Surrogate-model predictions for materials that may not exist (not first-principles results)

* Li5Y10Si9C (P-3m1): ML-GGA-PBEsol heat of formation -0.62 eV atom⁻¹